Estimated by a model fitted to DFT

surrogate r2SCAN+rVV10 run on YRh2(111)/Ti6O(10-10) finished: work of separation = 4.5 J/m²
surrogate r2SCAN+rVV10 run on Pm-3m LaPb3(100) on R-3 MnTiO3(10-14) (remark: this method failed a lab check: work of separation) finished: work of separation = 1.4 J/m²